Surrogate-model predictions

When I4/mmm In(001) on I4/mcm Fe2B(001) is calculated with ML-r2SCAN+rVV10, the work of separation is 2.47 J m⁻².
We ran ML-r2SCAN+rVV10 on Ru(10-11) [P63/mmc] on Ga(111) [Cmce] and found that its work of separation is 3.91 J m⁻².